Neural-network predictions for known or invented materials

When Hf5In2B8 (hafnium indium boride) in No. 166 is calculated with ML-r²SCAN, the K_0 is 166 GPa. When Sb2(SeO4)3 in No. 14 is calculated with ML-r²SCAN, the electron band mass is 1.43 m_e. We ran ML-r²SCAN on the (001) facet of Rb3LiAg2Bi2 intermetallic in No. 12 and found that its VBM depth below vacuum is 2.61 eV. We ran an ML model of a dielectric-dependent hybrid with spin–orbit coupling on the interface of β-Ga2O3 with β-AlGaO3 grown on β-Al0.5In0.5GaO3(010) (remark: this method failed a lab check) and found that its CBO (β-AlGaO3 − β-Ga2O3) is 1.00 eV.